Estimates for ideal, clean interfaces

| compound | method | interfacial work of separation [J/m²] |
|---|---|---|
| HgIn(01-12) (R-3m) grown on Ta(110) (Im-3m) | ML-estimated r2SCAN+rVV10 | 2.65 |